Values estimated by a neural network for possibly hypothetical materials (not simulated directly):

1. 1T-TaS2 contact to single-layer tin monoxide: ML-r2SCAN+rVV10 ideal work of separation (unrelaxed) 0.2 J/m2
2. β-Al0.5In0.5GaO3/β-Al0.5In0.25Ga1.25O3 interface, strained to β-Al0.25Ga1.75O3 (010): an ML model of a dielectric-dependent hybrid + SOC (remark: this method failed a lab check) valence band offset Ev(first layer) − Ev(second layer) 0.1 eV
3. Cr [Im-3m], dilute Si solute: ML-r2SCAN enthalpy of solution from the pure element -0.5 eV
4. Sm3InTe6 [#83]: ML-r2SCAN+rVV10 electron effective mass 0.4 mₑ
5. P63/mmc zirconium(10-10)/Cmcm zirconium disilicide (021) interface, fit 4: ML-r2SCAN+rVV10 (remark: this method failed a lab check) W_sep 3.9 J/m2
6. TlNiO [#119], (110) surface plane: ML-r2SCAN+U E_vac − E_VBM 4.4 eV
7. P-3m1 Sb2Te(0001) contact on P21 HZO(001) [ferroelectric hafnia (100)]: ML-r2SCAN+rVV10 with HSE06 band edges (remark: this method failed a lab check) n-SBH 1.7 eV
8. zinc(0001)–B-ended molybdenum diboride (0001) interface: ML-r2SCAN+rVV10 (remark: this method failed a lab check) W_sep 1.7 J/m2
9. HfIn2O5 [C2]: ML-r2SCAN, quasi-harmonic to first order average linear CTE at 300 K (r2SCAN) 5 10⁻⁶/K
10. Tl3NbS4 [#43], (101) surface plane: ML-r2SCAN+rVV10 E_vac − E_VBM 5.5 eV
11. Mg4Al6Zn3CdS4O13 [#31]: ML-r2SCAN optical dielectric constant 3.4
12. Ag [#194], dilute solid solution of barium: ML-r2SCAN enthalpy of solution from the pure element 0.9 eV
13. ruthenium(0001)–palladium silicide (0001) interface: ML-r2SCAN+rVV10 (remark: this method failed a lab check) W_sep 3.7 J/m2
14. Pm-3m Ca3BiN(110)/P4/nmm strontium hydride bromide (001) heterojunction: ML-r2SCAN+rVV10 with HSE06 band edges valence band offset Ev(film) − Ev(substrate) 4.8 eV
15. Ca2MoO5 [#1]: ML-r2SCAN (remark: without LO-TO splitting) top zone-centre optical mode 908 cm^-1
16. Ba5Pb2O5(O2)2 [#2]: ML-r2SCAN predicted band-gap energy 1.8 eV
17. Ag2SeO4 [#70]: ML-HSE06 predicted band-gap energy 2.1 eV
18. K4LiSi2Ag3O8 [#2]: ML-r2SCAN (remark: without LO-TO splitting) top zone-centre optical mode 961 cm^-1
19. P6/mmm ThIr5(0001) contact on R-3m NaTmS2(10-14): ML-r2SCAN+rVV10 with HSE06 band edges (remark: this method failed a lab check; 4f levels left out) n-SBH 1.0 eV
20. C2/m TaSb2(20-1) on P4/mbm Mo3B2(100): ML-r2SCAN+rVV10 (remark: this method failed a lab check) W_sep 3.0 J/m2
21. bilayer NbTe2: ML-r2SCAN+rVV10 (remark: this method failed a lab check) work of separation W_sep 0.45 J/m2
22. Ge2SeS [#26], As on the Ge site, in the growth that favours it most: ML-r2SCAN+rVV10 with HSE06 band edges (remark: further charges may be stable) E_form (EF at midgap) 1.0 eV
23. amorphous germanium-antimony-tellurium (18 at.% Ge, 41 at.% Sb and 41 at.% Te): ML-r2SCAN+D3 (remark: a learned potential made the glass) E_form 0.0 eV atom⁻¹
24. In(101) on YTaO4(010) (M′-fergusonite structure): ML-r2SCAN+rVV10 with HSE06 band edges n-SBH 1.0 eV
25. SrSn2P2 [P42mc], P vacancy: ML-DD-RSH-CAM (remark: further charges may be stable) trap level Et − Ev (0/-) 0.6 eV
26. TiNi5Te2 [#139]: ML-r2SCAN rigidity modulus 27 GPa
27. a-Y25.2Al7.8Ge3.1Ti2.7O61.2: ML-r2SCAN (remark: a learned potential made the glass) predicted bandgap with tail states 3.8 eV
28. Cu2Ag3Te8RhS4 [#187]: ML-r2SCAN+rVV10 rigidity modulus 15 GPa
29. Fm-3m strontium chloride (111)/Im-3m tantalum(100) interface: ML-r2SCAN+rVV10 (remark: this method failed a lab check) W_sep 0.8 J/m2
30. LaNiIn2 [#63], (100) surface plane: ML-r2SCAN work function 3.8 eV
31. Sc2AlTe [#123]: ML-r2SCAN+rVV10 predicted band-gap energy 0.0 eV
32. amorphous In45Zn26S21Ga8 oxide: ML-r2SCAN+rVV10 (remark: a learned potential made the glass) mass per unit volume 5.5 g/cm³